Crystal, Symmetry, Method, Least unscreened plasma energy over polarisations [eV]
Cu5 Mg2, "R-3m, No. 166", ML-DFT (r2SCAN), 7.51
Al4 Pd1 Pr2 Pt3, "P-4m2, No. 115", ML-DFT (r2SCAN), 2.72
B12 Ge7 Ir5 La9 Mn12, "Fmmm, No. 69", ML-DFT (r2SCAN), 1.31
Cr1 Pt1 Ru1 W1, "Pmmm, No. 47", ML-DFT (r2SCAN), 5.14
Pd5 Sc2 Zr1, "Pbam, No. 55", ML-DFT (r2SCAN), 3.02
Li2 Mg3 Pd9, "Immm, No. 71", ML-DFT (r2SCAN), 3.81
Fe2 Pd2 Pt3, "Cmmm, No. 65", ML-DFT (r2SCAN), 4.31
Al4 Pt2 Sc1, "P4/mmm, No. 123", ML-DFT (r2SCAN), 4.13